Estimates, from a fitted model

compound | ML-estimated compression modulus [GPa]
AuCoFe | 160
NiHfGe3 | 130
Tl3NbS4 | 23
Cu2Sn | 100
Ca3C | 27
Mo0.3692Co0.5538Zr0.038Ta2 | 210
LuGeAu2 | 120
Ce2SF4 | 90